Estimates for ideal, clean interfaces

Within ML-r²SCAN+rVV10, Pm-3m TiRu(111) on P4/mmm TiAl(101) is found to have a W_sep of 4.29 J m⁻².
a NdCd (100)/TiGa3 (112) junction was studied in ML-r²SCAN+rVV10, where its W_sep equals 2.32 J m⁻².
Within ML-r²SCAN+rVV10, the interface between Na (110) and MoB2 (01−12) (remark: this method has passed no lab check, and failed one on pairs that react) is found to have a W_sep of 1.63 J m⁻².
Within ML-r²SCAN+rVV10, Cmcm ScSi(001) on Fm-3m Pb(110) is found to have a W_sep of 1.38 J m⁻².
a ScS (100)/GaS (0001) junction was studied in ML-r²SCAN+rVV10 (remark: this method failed a lab check: work of separation), where its W_sep equals 0.41 J m⁻².
a CoSi (100)/TiO2 (100) (P42/mnm) junction was studied in ML-r²SCAN+rVV10 (remark: this method failed a lab check: work of separation), where its W_sep equals 1.05 J m⁻².
Within ML-r²SCAN+rVV10, a CoB (001)/Hf (10-10) junction is found to have a W_sep of 6.49 J m⁻².
a HfRu (110)/PbBr2 (101) junction was studied in ML-r²SCAN+rVV10 (remark: this method failed a lab check: work of separation), where its W_sep equals 1.45 J m⁻².
Within ML-r²SCAN+rVV10, an Ac (111)/Cs2P3 (001) junction (remark: this method failed a lab check: work of separation) is found to have a W_sep of 0.19 J m⁻².
Within ML-r²SCAN+rVV10, P63/mmc NiAs(10-10) on Pnma Ca2Ge(100) (remark: this method failed a lab check: work of separation) is found to have a W_sep of 1.68 J m⁻².
Within ML-r²SCAN+rVV10, a TaTe2 (20-1)/NbIr (101) junction is found to have a W_sep of 1.51 J m⁻².
a LaSe (100)/Si (100) junction was studied in ML-r²SCAN+rVV10 (remark: this method failed a lab check: work of separation), where its W_sep equals 1.7 J m⁻².
a hexagonal C (0001)/cubic ZnS (111)B junction was studied in ML-r²SCAN+rVV10 (remark: this method failed a lab check: work of separation), where its W_sep equals 0.31 J m⁻².
Within ML-r²SCAN+rVV10, a ferroelectric orthorhombic ZrO2 (100)/K3OI (100) junction is found to have a W_sep of 2.03 J m⁻².
an Ag3Sn (100)/Zr5Te4 (100) junction was studied in ML-r²SCAN+rVV10, where its W_sep equals 1.09 J m⁻².
Within ML-r²SCAN+rVV10, a Tl (10-10)/B6O (01-12) junction (remark: this method failed a lab check: work of separation) is found to have a W_sep of 1.56 J m⁻².